Neural-network predictions for possibly hypothetical materials (not simulated directly):

Formula, Space group, Theory, Phonon-limited resistivity at 300 K [μΩ cm]
Hf5C3B2, R-3m, ML-DFT (r2SCAN), 21.4